Surrogate-model predictions

titanium(101̄1) (P6₃/mmc) on top of Ba₂HfS₄(110) (I4/mmm) by ML-r2SCAN+rVV10 (remark: this method failed a lab check: work of separation) → work of separation 2.12 J/m²